Estimated by a model fitted to DFT

YIr$_2$(111) (Fd$\bar{3}$m)/Pd$_7$Se$_2$(100) (P2$_1$/c) was studied in ML-r2SCAN+rVV10, where its ideal work of separation equals 3.95 J m-2. Hf$_3$Te$_2$(001) (I4/mmm)/Ti$_2$GaC(0001) (P6$_3$/mmc) was studied in ML-r2SCAN+rVV10, where its ideal work of separation equals 2.29 J m-2. Within ML-r2SCAN+rVV10, RuGa$_2$(001) (Fddd)/nickel fluoride (101) (P4$_2$/mnm) is found to have an ideal work of separation of 1.07 J m-2. titanium aluminum carbide 312 (0001) (P6$_3$/mmc)/boron arsenate (100) (I$\bar{4}$) was studied in ML-r2SCAN+rVV10 (remark: this method failed a lab check: work of separation), where its ideal work of separation equals 4.49 J m-2. the sodium tantalate (001)/scandium(0001) interface was studied in ML-r2SCAN+rVV10 (remark: this method failed a lab check: a work of adhesion's change between two substrates), where its ideal work of separation equals 2.49 J m-2. I4/mmm Rb2CaH4(001) on P63mc CdS(11-20) was studied in ML-r2SCAN+rVV10, where its ideal work of separation equals 0.46 J m-2. Rb$_2$HgO$_2$(101) (I4/mmm)/cesium auride (110) (Pm$\bar{3}$m) was studied in ML-r2SCAN+rVV10, where its ideal work of separation equals 0.41 J m-2. cadmium diphosphide (100) (Pna2$_1$)/selenium dioxide (100) (P4$_2$/mbc) was studied in ML-r2SCAN+rVV10, where its ideal work of separation equals 0.45 J m-2.